However they are worded, all statements below give machine-learned estimates of the named method's results, not calculations or measurements. Some random noise has been added.

The ML-estimated r2SCAN best-site segregation energy for the Ta interstitial at the interface of Ni3Si (Cu3Au type) on Ge(111) (remark: an idealized interface) is -3.4 eV.
Using ML-estimated r2SCAN, we find that the segregation energy for a single Na interstitial at the interface that Ge(001) forms with Au2Ga (relaxed from COD 1510410) (remark: an idealized interface) is -1.74 eV.
Modelling Ga on a host lattice site at the Si(001) face beneath a layer of NiZn (remark: an idealized interface) with ML-estimated r2SCAN, one finds that the bulk-to-interface segregation energy is -1.3 eV.
Modelling the Sc_i defect at the boundary between Ge(001) and a film of YPd3 (remark: an idealized interface) with ML-estimated r2SCAN, one finds that the segregation energy is -1.2 eV.
Entry for Sn substituting for Si at the Rh (fcc)/Si(111) interface (remark: an idealized interface): ML-estimated r2SCAN segregation energy (energy change on moving the dopant from inside the semiconductor to its most stable interface site) = -0.30 eV.
Here the interfacial segregation energy for the Al_i defect located at the Ge(001)/V5Si3 boundary (remark: an idealized interface) is given by ML-estimated r2SCAN as -3.0 eV.
If ML-estimated r2SCAN is used for the Ag_i defect at the plane of contact between HfIr3 (relaxed from COD 1522740) and SiGe(110) (remark: an idealized interface), the resulting dopant segregation energy (best interface site relative to the semiconductor interior, negative if the interface is preferred) is -1.7 eV.
The value we adopt for the ML-estimated r2SCAN dopant segregation energy (positive if the dopant prefers the semiconductor interior to every interface site) of the ZrH/Si(110) heterointerface hosting the Hf interstitial (remark: an idealized interface) is -2.72 eV.
Evaluating the segregation energy (dopant energy at the best interface site minus that inside the semiconductor) for the TaGe2 (CrSi2 type)/Ge(111) interface with a substitutional In atom (remark: an idealized interface) with ML-estimated r2SCAN gives -0.5 eV.
At the ML-estimated r2SCAN level, the dopant segregation energy (positive if the dopant prefers the semiconductor interior to every interface site) for one Be atom in place of a host Si atom at the interface of Si(110) with an overlayer of Zr5Ge3 (remark: an idealized interface) is -1.85 eV.
For a system consisting of N on a host lattice site where amorphous Lu0.8Nb0.2O1.7 meets Ge(001) (remark: an idealized interface; a learned potential made the glass), the ML-estimated r2SCAN segregation energy (final minus initial energy as the dopant leaves the semiconductor interior for the best interface site) is -0.5 eV.
